Estimated by a model fitted to DFT

We ran ML-estimated r2SCAN+rVV10 on Pt(111) on TiO2(100) (rutile structure) (remark: this method failed a lab check: a work of adhesion's change between two substrates) and found that its work of interfacial separation per unit area is 0.7 J/m2.

We ran ML-estimated r2SCAN+rVV10 on a film of tetragonal Mo5Ge3(101) on α-Cr2O3(01-12) (remark: this method failed a lab check: work of separation) and found that its interface separation energy is 2.26 J/m2.